* glassy S48Te23Ge21Ga8: ML-r2SCAN+rVV10 (remark: a learned potential made the glass) per-atom formation energy -0.25 eV atom⁻¹
* orthorhombic Pa2CoB10 in Pbam, migration of the Co vacancy, path: the easiest: ML-r2SCAN on a learned potential's paths migration energy 3.18 eV
* tetragonal Zn5Au4 in I4/mmm: ML-r2SCAN meta-GGA enthalpy of formation -0.16 eV atom⁻¹
* ZnO(10-10)/TaMoN interface: ML-r2SCAN meta-GGA interface energy per unit area -1.37 J m⁻²
* orthorhombic Y5Mg13Cu5 in Cmcm: ML-r2SCAN meta-GGA Drude plasma frequency 3.02 eV
* α-In2Se3 monolayer (tetrahedral In down)/Pt3Sn(111): ML-r2SCAN+rVV10 unrelaxed W_sep 0.49 J m⁻²
* Rb3Au3Bi2 in P42/nbc: ML-r2SCAN+rVV10 effective hole mass 0.58 m₀
* cubic Zn3V2O8 in P4_332, migration of the Zn vacancy, ion charge: 3, path: the easiest: ML-HSE06 on a learned potential's paths migration energy 0.67 eV
* triclinic C5H15NO6P2 in P-1: ML-r2SCAN+rVV10 bulk modulus 17.8 GPa
* InP/GaAsP (50% P) on InP(001): ML-HSE06+SOC (remark: this method failed a lab check) VBO (InP − GaAs0.5P0.5) -0.49 eV
* monoclinic P2S7 in P2_1/c, N incorporated on the S sublattice, at the allowed chemical potentials that minimize its formation energy: ML-r2SCAN+rVV10 with HSE06 band edges (remark: further charges may be stable) E_form (EF at midgap) 1.82 eV
* melt-quenched amorphous La80P20: ML-r2SCAN+rVV10 (remark: a learned potential made the glass) density ρ 5.95 g/cm3
* orthorhombic Sr3Ag6Sn3Te8Se4 in C222: ML-r2SCAN and r2SCAN+rVV10 electronic dielectric constant 9.4
* tetragonal GaSbSiO6 in P4_2nm: ML-HSE06 hybrid DFT estimated energy gap 4.19 eV
* Mn4PdB4 in Immm: ML-DFT (PBEsol) bulk modulus 262 GPa
* triclinic ordered MoSe1.5S1.5 in P1: ML-r2SCAN+rVV10 (remark: without LO-TO splitting) ω_max(Γ) 472 1/cm
* Al3Ru/a-HfO2: ML-r2SCAN meta-GGA (remark: a learned potential made the glass; this method failed a lab check) effective gate work function φm,eff 3.47 eV
* Ni3ZnSi4As in C2/c: ML-r2SCAN meta-GGA estimated energy gap 0.00 eV
* Ti2NbSi in P42/n, (130) surface: ML-r2SCAN+rVV10 workfunction 3.95 eV
* tetragonal Ni4CuZn3 in I4/mmm: ML-r2SCAN meta-GGA estimated energy gap 0.00 eV
* (011) orthorhombic FeF4 surface in P2_12_12: ML-r2SCAN meta-GGA surface formation energy 0.28 J m⁻²
* glassy Sb45La26Ge24As5: ML-r2SCAN+rVV10 (remark: a learned potential made the glass) density ρ 6.19 g/cm3
* YbGa2Se4 in Cccm: ML-r2SCAN+rVV10 bulk modulus 42.3 GPa
* amorphous Al78Co22 oxide: ML-r2SCAN+rVV10 (remark: a learned potential made the glass) per-atom formation energy -2.95 eV atom⁻¹
* tetragonal Cu2ZnSbS4 in I-42m: ML-r2SCAN meta-GGA enthalpy of formation -0.40 eV atom⁻¹
* tetragonal Fr3Hg2F7 in I4/mmm: ML-HSE06 hybrid DFT electronic dielectric constant 2.62
* rhombohedral RbSmS2(10-14) with a cubic CdF2(111) overlayer: ML-r2SCAN+rVV10 (remark: this method failed a lab check) interfacial work of separation 0.81 J m⁻²
* glassy Te91In5Ge4: ML-r2SCAN with HSE06's shift (remark: a learned potential made the glass; this method failed a lab check) estimated band gap energy by the Tauc method 0.52 eV
* rhombohedral B6As(01-12) with a cubic CoSi2(111) overlayer: ML-r2SCAN+rVV10 (remark: this method failed a lab check) interfacial work of separation 3.10 J m⁻²
* (0001) trigonal Ca4Zn2As2Se3 surface in P-3m1: ML-r2SCAN+rVV10 surface formation energy 0.55 J m⁻²
* tetragonal BaSrTi2O6(100) [perovskite (110)] with a tetragonal TaO2(110) overlayer: ML-r2SCAN+rVV10 (remark: this method failed a lab check) interfacial work of separation 1.84 J m⁻²
* monoclinic MgAs4O10 in P2_1: ML-r2SCAN+U enthalpy of formation -1.57 eV atom⁻¹